Estimates, from a fitted model

# ML-estimated band gap [eV]; ML-estimated bulk modulus [GPa]; ML-estimated atomic volume Ω [Å³]; ML-estimated electronic permittivity
TlNdTe₃O₈ is 3.29 44.0 17.1 4.44
Rb₂Cd₃I₈ is 3.16 11.8 42 3.84
Y3GaSe6 is 2.03 62 26 6.6
Tl₂SbP₂S₇ is 2.24 18.9 25 6.3
Cs2Na3H5S5 is 4.23 14.5 22 3.02
K₃Nb₂AsS₁₁ is 2.06 19.7 25 5.01
Ta₂ZnS₆ is 1.08 43.1 21 10.7
KIn₂Te₄ is 1.31 16.2 36 7.4